Compound & Space group & Theory & ΔH_f [eV atom⁻¹] \\
\hline
AgPt3(H2VO4)(VO4)2 & C2/c & ML-r2SCAN+U & -1.4 \\